Machine-learning estimates, not calculations

P42/mnm IrO2(100) on Fm-3m Ir2P(110) | estimated r2SCAN+rVV10 | work of separation W_sep: 2.57 J m-2
polar orthorhombic hafnia-structured HfO2(110) with a CuPd(110) overlayer | estimated r2SCAN+rVV10 (remark: this method failed a lab check: a work of adhesion's change between two substrates) | work of separation W_sep: 1.62 J m-2
I41/amd Sn(110) on Fm-3m YP(100) | estimated r2SCAN+rVV10 | work of separation W_sep: 0.83 J m-2
FeAl3Si2(001) covered by hexagonal Co(0001) | estimated r2SCAN+rVV10 | work of separation W_sep: 3.71 J m-2
Nb(110) covered by Lu(10-11) | estimated r2SCAN+rVV10 | work of separation W_sep: 3.21 J m-2
R-3m Bi3Se4(0001) on P-3m1 CaI2(0001) | estimated r2SCAN+rVV10 (remark: this method failed a lab check: work of separation) | work of separation W_sep: 0.23 J m-2
BeS(110) covered by Y4C5(010) | estimated r2SCAN+rVV10 (remark: this method failed a lab check: work of separation) | work of separation W_sep: 1.36 J m-2
Pm-3m MgAu(110) on P63/mcm Zr5Si3(10-11) | estimated r2SCAN+rVV10 | work of separation W_sep: 2.32 J m-2
BaTe2(101) covered by FeNi(001) | estimated r2SCAN+rVV10 (remark: this method failed a lab check: work of separation) | work of separation W_sep: 1.75 J m-2
ZnTe(110) covered by ScB12(110) | estimated r2SCAN+rVV10 (remark: this method failed a lab check: work of separation) | work of separation W_sep: 1.42 J m-2
Fd-3m YPt2(110) on Ia-3 Y2O3(110) | estimated r2SCAN+rVV10 (remark: this method failed a lab check: work of separation) | work of separation W_sep: 1.84 J m-2
CuCl(110) covered by LaRh(010) | estimated r2SCAN+rVV10 (remark: this method failed a lab check: work of separation) | work of separation W_sep: 1.39 J m-2
MgCl2(0001) covered by PrCd(111) | estimated r2SCAN+rVV10 (remark: this method failed a lab check: work of separation) | work of separation W_sep: 0.29 J m-2
Ag2BaS2(0001) covered by NdGa2(0001) | estimated r2SCAN+rVV10 (remark: this method failed a lab check: work of separation) | work of separation W_sep: 1.95 J m-2
CrN(100) covered by TaNi2(110) | estimated r2SCAN+rVV10 (remark: this method failed a lab check: work of separation) | work of separation W_sep: 2.43 J m-2
Cu6Sn5(001) covered by ScSe(100) | estimated r2SCAN+rVV10 | work of separation W_sep: 1.07 J m-2